Estimated by a model fitted to DFT

| Crystal | Method | Remark | Work of separation [J/m²] |
|---|---|---|---|
| P63/mmc Zn(10-10) on R-3m SmSI(0001) | estimated r²SCAN+rVV10 | this method failed a lab check: work of separation | 0.3 |
| film of orthorhombic ditungsten carbide (101) on cubic YPt$_3$(111) | estimated r²SCAN+rVV10 | - | 3.7 |
| film of trigonal calcium iodide (0001) on cubic indium antimonide (111)A | estimated r²SCAN+rVV10 | - | 0.2 |
| I41md NbAs(101) on I-42d CuAlS2(101) | estimated r²SCAN+rVV10 | this method failed a lab check: work of separation | 1.7 |
| film of hexagonal Hf$_5$Si$_3$(0001) on trigonal platinum ditelluride (0001) | estimated r²SCAN+rVV10 | - | 2.2 |
| film of orthorhombic Pd$_2$B(101) on hexagonal ruthenium(10-10) | estimated r²SCAN+rVV10 | - | 4.2 |
| Fd-3m LaRh2(100) on Pm-3m ScPd3(100) | estimated r²SCAN+rVV10 | - | 3.4 |
| copper(111)/α-MoB-type molybdenum monoboride (110) | estimated r²SCAN+rVV10 | this method has passed no lab check, and failed one on pairs that react | 3.5 |
| film of hexagonal Ta$_3$AlC$_2$(0001) on hexagonal zinc(0001) | estimated r²SCAN+rVV10 | - | 3.4 |
| beryllium(0001)/B-type pentoxide-type niobium pentoxide (111) | estimated r²SCAN+rVV10 | this method failed a lab check: a work of adhesion's change between two substrates | 1.3 |
| film of tetragonal V$_3$S(110) on tetragonal tantalum phosphide (001) | estimated r²SCAN+rVV10 | - | 4 |
| cerium(111)/Sr-terminated cubic perovskite-type SrVO$_3$(001) | estimated r²SCAN+rVV10 | this method has passed no lab check, and failed one on pairs that react | 1.5 |
| film of tetragonal Ta$_3$B$_2$(100) on orthorhombic Na$_2$PtO$_2$(010) | estimated r²SCAN+rVV10 | this method failed a lab check: work of separation | 2 |
| film of cubic MgAg(111) on orthorhombic ditungsten carbide (010) | estimated r²SCAN+rVV10 | - | 3.1 |
| strontium(111)/Mo-terminated A15-type trimolybdenum silicide (110) | estimated r²SCAN+rVV10 | this method has passed no lab check, and failed one on pairs that react | 2.3 |
| film of cubic TmMg(110) on hexagonal manganese bismuth (10-10) | estimated r²SCAN+rVV10 | - | 1.8 |
| F-43m TiPtGe(100) on I4/mcm TlInSe2(211) | estimated r²SCAN+rVV10 | - | 1.3 |
| film of monoclinic manganese phosphorus trisulfide (001) on hexagonal aluminum nitride (0001)A | estimated r²SCAN+rVV10 | - | 1.1 |
| sodium(110)/rock salt-type vanadium nitride (001) | estimated r²SCAN+rVV10 | this method has passed no lab check, and failed one on pairs that react | 0.9 |
| film of hexagonal Nb$_3$S$_4$(10-10) on orthorhombic strontium indate (001) | estimated r²SCAN+rVV10 | this method failed a lab check: work of separation | 2.1 |
| P63/mmc Sr(0001) on Fm-3m Rh(110) | estimated r²SCAN+rVV10 | - | 3 |
| film of tetragonal Gd$_2$BiO$_2$(001) on cubic indium monotelluride (100) | estimated r²SCAN+rVV10 | - | 1.8 |
| film of cubic tantalum nitride (100) on orthorhombic copper germanide (100) | estimated r²SCAN+rVV10 | - | 2.1 |
| P-3m1 HfTe2(0001) on Cmcm NiB(010) | estimated r²SCAN+rVV10 | - | 0.7 |